A fitted model's guesses for materials that may not exist (not calculations)

With ML-PBE0, we obtain for ordered Rb0.5Li0.5Y2TaW2O12 in P-1, #2 (remark: without LO-TO splitting) a maximum zone-center phonon frequency (no LO-TO splitting) of 973 cm⁻¹.
Calculations on amorphous Al0.51Si0.44Ti0.05Ox with ML-DFT-r2SCAN (remark: a learned potential made the glass) yield an estimated energy gap including band tails of 3.31 eV.
Calculations on the (112) surface of Na2AgAlAs2 in Cmce (from the bulk band edges) with ML-DFT-HSE06 yield an ionization energy of 4.24 eV.
With ML-DFT-r2SCAN, we obtain for amorphous Sr72Si28 oxynitride with 5% N (remark: a learned potential made the glass) a formation energy of -3.02 eV/atom.
With ML-RPBE, we obtain for the GaAuS (010) surface in Pmn21, #31 a RPBE-calculated hydrogen adsorption energy ΔE_H* of 0.86 eV.
With ML-DFT-HSE06, we obtain for Ga5IrMg in P4/mmm, #123 an estimated electronic band gap of 0.00 eV.
Calculations on a neutral oxygen monovacancy (V_O) in InPbIO6 in P312, #149 (O-rich limit) with ML-DFT-r2SCAN yield a defect formation enthalpy ΔHf of 1.58 eV.
With ML-r2SCAN+U+rVV10, we obtain for KNa2TiCl8 in P-1 a hole effective mass of 5.7 m_0.